Machine-learning estimates, not calculations

Calculations on a complex of a N interstitial and Cu on the Ga site (N$_{\mathrm{i}}$–Cu$_{\mathrm{Ga}}$) in wurtzite gallium(III) nitride in P6$_{3}$mc, hexagonal with ML-HSE06 hybrid DFT yield an E$_{bind}$ for Cu$_{\mathrm{Ga}}^{×}$ + N$_{\mathrm{i}}^{••}$ ⇌ (Cu$_{\mathrm{Ga}}$-N$_{\mathrm{i}}$)$^{••}$ (energy cost of separating the pair) of 2.38 eV.
With ML-estimated HSE06 hybrid DFT, we obtain for a complex of Mg on the Zr site and Ca on the Zr site (Mg$_{\mathrm{Zr}}$–Ca$_{\mathrm{Zr}}$) in monoclinic zirconium dioxide in P2$_{1}$/c, monoclinic an E$_{bind}$ for Ca$_{\mathrm{Zr}}^{×}$ + Mg$_{\mathrm{Zr}}^{×}$ ⇌ (Ca$_{\mathrm{Zr}}$-Mg$_{\mathrm{Zr}}$)$^{×}$ (energy cost of separating the pair) of 0.97 eV.
With ML-estimated HSE06 hybrid DFT, we obtain for a complex of interstitial Li and F on the O site (Li$_{\mathrm{i}}$–F$_{\mathrm{O}}$) in alpha-quartz germania an E$_{bind}$ for Fermi level at the host's own trapped hole's level (energy cost of separating the pair) of -0.62 eV.
With ML-predicted HSE06 hybrid DFT, we obtain for Be on Hf's site next to Si on O's site in HfSiO4 in I41/amd an E$_{bind}$ for Fermi level at the conduction band minimum (energy cost of separating the pair) of -0.31 eV.
With ML-predicted HSE06 hybrid DFT, we obtain for a complex of interstitial Be and Ta on the Hf site (Be$_{\mathrm{i}}$–Ta$_{\mathrm{Hf}}$) in ordered Hf$_{0.5}$Zr$_{0.5}$O$_{2}$ in Pc, monoclinic (ordered alloy) an E$_{bind}$ for Ta$_{\mathrm{Hf}}$′′ + Be$_{\mathrm{i}}^{×}$ ⇌ (Ta$_{\mathrm{Hf}}$-Be$_{\mathrm{i}}$)′′ (energy cost of separating the pair) of 1.02 eV.
With ML-HSE06 hybrid DFT, we obtain for a complex of interstitial Na and C on the S site (Na$_{\mathrm{i}}$–C$_{\mathrm{S}}$) in tungstenite (tungsten disulphide) in P6$_{3}$/mmc, hexagonal an E$_{bind}$ for Fermi level in the middle of the gap (energy cost of separating the pair) of 0.91 eV.
Calculations on a complex of interstitial Ni and substitutional Ga (Ni$_{\mathrm{i}}$–Ga$_{\mathrm{C}}$) in cubic diamond (carbon) with ML-estimated HSE06 hybrid DFT yield an E$_{bind}$ for Fermi level in the middle of the gap (energy cost of separating the pair) of 1.47 eV.
Calculations on Al on Ca's site next to Ga on F's site in CaF2 in Fm-3m with estimated HSE06 hybrid DFT yield an E$_{bind}$ for Al$_{\mathrm{Ca}}^{•}$ + Ga$_{\mathrm{F}}^{••••}$ ⇌ (Al$_{\mathrm{Ca}}$-Ga$_{\mathrm{F}}$)$^{•••••}$ (energy cost of separating the pair) of 0.03 eV.
Calculations on C on O's site next to interstitial O in α-Al2O3 in R-3c with ML-estimated HSE06 hybrid DFT yield an E$_{bind}$ for C$_{\mathrm{O}}^{••••••}$ + O$_{\mathrm{i}}^{×}$ ⇌ (C$_{\mathrm{O}}$-O$_{\mathrm{i}}$)$^{••••••}$ (energy cost of separating the pair) of 2.26 eV.
With estimated HSE06 hybrid DFT, we obtain for a complex of interstitial Na and interstitial Cr (Na$_{\mathrm{i}}$–Cr$_{\mathrm{i}}$) in zinc blende ZnS in F$\bar{4}$3m, cubic an E$_{bind}$ for Fermi level in the middle of the gap (energy cost of separating the pair) of -0.26 eV.
Calculations on Al on Ga's site next to interstitial N in InGaZnO4 in P2/m (an ordered alloy) with surrogate HSE06 hybrid DFT yield an E$_{bind}$ for Fermi level in the middle of the gap (energy cost of separating the pair) of 0.2 eV.
Calculations on Re on B's site next to S on N's site in BN in F-43m with estimated HSE06 hybrid DFT yield an E$_{bind}$ for Re$_{\mathrm{B}}$′ + S$_{\mathrm{N}}^{•}$ + e⁻ ⇌ (Re$_{\mathrm{B}}$-S$_{\mathrm{N}}$)′ (energy cost of separating the pair) of 1.88 eV.
Calculations on Se on As's site next to Si on Ga's site in zinc-blende GaAs in F-43m with estimated HSE06 hybrid DFT yield an E$_{bind}$ for Se$_{\mathrm{As}}^{•}$ + Si$_{\mathrm{Ga}}^{•}$ ⇌ (Se$_{\mathrm{As}}$-Si$_{\mathrm{Ga}}$)$^{••}$ (energy cost of separating the pair) of -0.57 eV.
With ML-estimated HSE06 hybrid DFT, we obtain for Na on Si's site next to Y on Si's site in alpha-quartz SiO2 in P3221 an E$_{bind}$ for Fermi level in the middle of the gap (energy cost of separating the pair) of 0.47 eV.
Calculations on Mg on C's site next to Sn on Si's site in 4H-SiC in P63mc with surrogate HSE06 hybrid DFT yield an E$_{bind}$ for Fermi level at the conduction band minimum (energy cost of separating the pair) of -0.02 eV.
With surrogate HSE06 hybrid DFT, we obtain for a complex of Si on the In site and Cd on the In site (Si$_{\mathrm{In}}$–Cd$_{\mathrm{In}}$) in bixbyite indium(III) oxide an E$_{bind}$ for Cd$_{\mathrm{In}}^{•}$ + Si$_{\mathrm{In}}^{•}$ ⇌ (Cd$_{\mathrm{In}}$-Si$_{\mathrm{In}}$)$^{••}$ (energy cost of separating the pair) of 0.46 eV.
Calculations on a complex of interstitial C and C on the O site (C$_{\mathrm{i}}$–C$_{\mathrm{O}}$) in wurtzite zinc(II) oxide with estimated HSE06 hybrid DFT yield an E$_{bind}$ for C$_{\mathrm{O}}^{×}$ + C$_{\mathrm{i}}^{•}$ ⇌ (C$_{\mathrm{O}}$-C$_{\mathrm{i}}$)$^{•}$ (energy cost of separating the pair) of 2.52 eV.
With surrogate HSE06 hybrid DFT, we obtain for a complex of interstitial Ni and Mg on the Hf site (Ni$_{\mathrm{i}}$–Mg$_{\mathrm{Hf}}$) in o-hafnia in Pca2$_{1}$, orthorhombic an E$_{bind}$ for neutral defects (energy cost of separating the pair) of 5.01 eV.
Calculations on a complex of interstitial Mn and interstitial Li (Mn$_{\mathrm{i}}$–Li$_{\mathrm{i}}$) in c-silicon with estimated HSE06 hybrid DFT yield an E$_{bind}$ for Li$_{\mathrm{i}}^{•}$ + Mn$_{\mathrm{i}}^{•}$ ⇌ (Li$_{\mathrm{i}}$-Mn$_{\mathrm{i}}$)$^{••}$ (energy cost of separating the pair) of -0.04 eV.
Calculations on a complex of interstitial Li and N on the O site (Li$_{\mathrm{i}}$–N$_{\mathrm{O}}$) in rutile stannic oxide with surrogate HSE06 hybrid DFT yield an E$_{bind}$ for Fermi level in the middle of the gap (energy cost of separating the pair) of 0.01 eV.
Calculations on Be on Ga's site next to Mo on Ga's site in beta-Ga2O3 in C2/m with ML-HSE06 hybrid DFT yield an E$_{bind}$ for Be$_{\mathrm{Ga}}$′ + Mo$_{\mathrm{Ga}}^{•}$ ⇌ (Be$_{\mathrm{Ga}}$-Mo$_{\mathrm{Ga}}$)$^{×}$ (energy cost of separating the pair) of 0.55 eV.
Calculations on a complex of substitutional P and substitutional La (P$_{\mathrm{Ge}}$–La$_{\mathrm{Ge}}$) in diamond-cubic germanium with ML-HSE06 hybrid DFT yield an E$_{bind}$ for La$_{\mathrm{Ge}}$′ + P$_{\mathrm{Ge}}^{•}$ ⇌ (La$_{\mathrm{Ge}}$-P$_{\mathrm{Ge}}$)$^{×}$ (energy cost of separating the pair) of 0.96 eV.
With ML-predicted HSE06 hybrid DFT, we obtain for a complex of Sn on the Ce site and C on the Ce site (Sn$_{\mathrm{Ce}}$–C$_{\mathrm{Ce}}$) in ceria (cerium dioxide) an E$_{bind}$ for C$_{\mathrm{Ce}}$′′′ + Sn$_{\mathrm{Ce}}$′ ⇌ (C$_{\mathrm{Ce}}$-Sn$_{\mathrm{Ce}}$)′′′′ (energy cost of separating the pair) of 0.52 eV.
Calculations on a complex of interstitial N and Hf on the Zn site (N$_{\mathrm{i}}$–Hf$_{\mathrm{Zn}}$) in zinc blende ZnSe in F$\bar{4}$3m, cubic with surrogate HSE06 hybrid DFT yield an E$_{bind}$ for Fermi level at the valence band maximum (energy cost of separating the pair) of -0.08 eV.
With ML-predicted HSE06 hybrid DFT, we obtain for a complex of interstitial K and Re on the La site (K$_{\mathrm{i}}$–Re$_{\mathrm{La}}$) in rhombohedral LAO an E$_{bind}$ for Re$_{\mathrm{La}}$′′ + K$_{\mathrm{i}}^{•}$ ⇌ (Re$_{\mathrm{La}}$-K$_{\mathrm{i}}$)′ (energy cost of separating the pair) of 0.96 eV.
With ML-estimated HSE06 hybrid DFT, we obtain for a complex of interstitial F and C on the As site (F$_{\mathrm{i}}$–C$_{\mathrm{As}}$) in cubic boron arsenide an E$_{bind}$ for C$_{\mathrm{As}}$′ + F$_{\mathrm{i}}^{•}$ ⇌ (C$_{\mathrm{As}}$-F$_{\mathrm{i}}$)$^{×}$ (energy cost of separating the pair) of 1.48 eV.
With surrogate HSE06 hybrid DFT, we obtain for a complex of Sc on the Zn site and Cl on the Te site (Sc$_{\mathrm{Zn}}$–Cl$_{\mathrm{Te}}$) in zinc blende ZnTe an E$_{bind}$ for Fermi level in the middle of the gap (energy cost of separating the pair) of 0.01 eV.
With estimated HSE06 hybrid DFT, we obtain for a complex of C on the Al site and As on the N site (C$_{\mathrm{Al}}$–As$_{\mathrm{N}}$) in wurtzite aluminum nitride in P6$_{3}$mc, hexagonal an E$_{bind}$ for As$_{\mathrm{N}}^{•••}$ + C$_{\mathrm{Al}}^{•}$ ⇌ (As$_{\mathrm{N}}$-C$_{\mathrm{Al}}$)$^{••••}$ (energy cost of separating the pair) of 1.55 eV.
Calculations on interstitial Mn next to interstitial O in hexagonal La2O3 in P-3m1 with surrogate HSE06 hybrid DFT yield an E$_{bind}$ for Mn$_{\mathrm{i}}^{•••}$ + O$_{\mathrm{i}}^{×}$ ⇌ (Mn$_{\mathrm{i}}$-O$_{\mathrm{i}}$)$^{•••}$ (energy cost of separating the pair) of 0.4 eV.
With surrogate HSE06 hybrid DFT, we obtain for Al on Si's site next to interstitial O in beta-Si3N4 in P63/m an E$_{bind}$ for Al$_{\mathrm{Si}}$′ + O$_{\mathrm{i}}$′′ ⇌ (Al$_{\mathrm{Si}}$-O$_{\mathrm{i}}$)′′′ (energy cost of separating the pair) of -0.82 eV.
With estimated HSE06 hybrid DFT, we obtain for a complex of interstitial Fe and K on the Ge site (Fe$_{\mathrm{i}}$–K$_{\mathrm{Ge}}$) in zinc blende Si$_{0.5}$Ge$_{0.5}$ (ordered alloy) an E$_{bind}$ for K$_{\mathrm{Ge}}^{•}$ + Fe$_{\mathrm{i}}^{•}$ ⇌ (K$_{\mathrm{Ge}}$-Fe$_{\mathrm{i}}$)$^{••}$ (energy cost of separating the pair) of 0.48 eV.
Calculations on a complex of Ni on the Sr site and F on the O site (Ni$_{\mathrm{Sr}}$–F$_{\mathrm{O}}$) in tetragonal STO in I4/mcm, tetragonal with surrogate HSE06 hybrid DFT yield an E$_{bind}$ for neutral defects (energy cost of separating the pair) of 0.78 eV.